Machine-learning estimates, not calculations

| compound | space group | case | theory | remark | result |
|---|---|---|---|---|---|
| o-HfO2 | Pca21 | La atom occupying a Hf site next to W in place of one Hf atom | surrogate HSE06 | - | charge-conserving binding energy for La_Hf(0) + W_Hf(+2) → La_Hf–W_Hf(+2) 0.31 eV |
| bixbyite In2O3 | Ia-3 | Ta_In-V_In pair | ML-HSE06 | - | binding energy (positive if they attract) (between neutral defects) 3.04 eV |
| silicon | - | Mn at an interstitial site immediately neighbouring one Cu atom in an interstitial position | ML-predicted HSE06 | shallow levels aren't counted | +1/0 level relative to the VBM 0.7 eV |
| cubic Sc2O3 | Ia-3 | W_Sc-H_i pair | ML-HSE06 | - | fixed-charge binding energy (q = +1) 1.73 eV |
| α-quartz SiO2 | - | As_Si-Hf_Si complex | ML-predicted HSE06 | - | binding energy at E_F = the conduction band's bottom 0.8 eV |
| α-Al2O3 | - | Sr atom at an interstitial site with charge +2 | ML-predicted r2SCAN | - | migration barrier 3.02 eV |
| wurtzite AlN | - | Ag_Al substitutional defect and the Sr-on-Al substitution on neighbouring sites | surrogate HSE06 | - | binding energy with pair and constituents neutral 0.73 eV |
| Cu2O | Pn-3m | B_Cu-Cd_Cu complex | ML-predicted HSE06 | - | binding energy (positive if they attract) (between neutral defects) 0.43 eV |
| beta-Si3N4 | P63/m | substitutional P on the Si site with the Sn_Si substitutional defect as its nearest neighbour | ML-HSE06 | - | charge-conserving binding energy for P_Si(-3) + Sn_Si(-2) → P_Si–Sn_Si(-5) -1.33 eV |
| wurtzite GaN | - | Y on Ga's site next to interstitial H | ML-estimated HSE06 | shallow levels aren't counted | +1/-1 level below the conduction band minimum 0.37 eV |
| β-Ga2O3 | - | Ge at a Ga site beside B substituting for Ga | estimated HSE06 | - | binding energy (positive if they attract) (B_Ga(+1) + Ge_Ga(+1) → B_Ga–Ge_Ga(+2)) -0.22 eV |
| h-BN | P63/mmc | first-neighbour pair formed by Nb occupying one B site and the V_N defect | estimated HSE06 | - | binding energy (attraction positive) for Nb_B(+2) + v_N(+1) → Nb_B–v_N(+3) 0.4 eV |
| zinc-blende InP | - | extra, interstitial Ni atom beside a Mo atom occupying an In site | ML-estimated HSE06 | shallow levels aren't counted | energy of the +2/+1 transition above the valence band top 0.42 eV |
| zinc-blende SiGe | - | B on Ge's site next to Pd on Si's site, an ordered alloy | surrogate HSE06 | shallow levels aren't counted | -1/-2 thermodynamic level (from VBM) 0.91 eV |
| HfZrO4 | Pc | aluminum at a zirconium site paired with a Hf_i interstitial, an ordered alloy | ML-HSE06 | - | energy lowering upon pairing, Al_Zr(-1) + Hf_i(-1) → Al_Zr–Hf_i(-2) 0.53 eV |
| CuAu-I ordered InGaAs2 | - | 1NN complex of Ti on the In sublattice with I occupying one As site, an ordered alloy | ML-estimated HSE06 | - | binding energy of the pair in charge state +3 -0.69 eV |